Estimates for ideal, clean interfaces

According to ML-r²SCAN+rVV10, P63/mmc Tm(10-10) on P4/mmm TiAl(110) has a work of separation of 2.53 J/m².
At the ML-r²SCAN+rVV10 level, a film of monoclinic Pd5B2 (100) on hcp Os (0001) shows a work of separation of 4.19 J/m².
According to ML-r²SCAN+rVV10, Fd-3m Si(100) on Pm-3m UO3(100) has a work of separation of 1.57 J/m².
At the ML-r²SCAN+rVV10 level, Pm-3m KMgF3(110) on Pnma CaSnO3(100) shows a work of separation of 2.14 J/m².
According to ML-r²SCAN+rVV10, a film of MAX-phase Zr2InN (0001) on tetragonal Mo5Ge3 (101) has a work of separation of 4.11 J/m².
At the ML-r²SCAN+rVV10 level, a film of hexagonal Hf2S (10-10) on hexagonal Ti (0001) shows a work of separation of 3.38 J/m².
At the ML-r²SCAN+rVV10 level, a film of orthorhombic Ag3Sn (100) on monoclinic TaSe3 (10-1) shows a work of separation of 0.5 J/m².
According to ML-r²SCAN+rVV10, a film of trigonal TiTe2 (0001) on Heusler Co2MnSn (111) has a work of separation of 1.71 J/m².